These calculated values have been blurred a little, so none is exact

cubic GaAs, Ga on the As sublattice immediately neighbouring a single B atom replacing Ga by approximate HSE06 (remark: B_Ga–Ga_As can rearrange into a lower defect) → transition level above valence band (+1/0) 0.12 eV
alpha-quartz SiO2, nearest-neighbor pair of an extra, interstitial fluorine atom and substitutional phosphorus on the silicon sublattice by approximate HSE06 (remark: P_Si–F_i(0) is lower with its parts further apart) → E(+1/0) − E_VBM 0.94 eV
cubic Y2O3 [Ia-3], complex of a germanium atom occupying an yttrium site and a hydrogen interstitial by approximate HSE06 → (+2/0) level measured from the valence band maximum 2.91 eV
4H-SiC, nearest-neighbour configuration of the Sc-on-Si substitution and Al occupying one Si site by approximate HSE06 → location of ε(-1/-2) above the valence band edge 0.92 eV